Machine-learning estimates, not calculations

estimated r2SCAN+rVV10 predicts that the Pm-3m TiRe(110)/Pm-3m FeRh(110) interface has a work of separation (WoS) of 5.7 J m-2.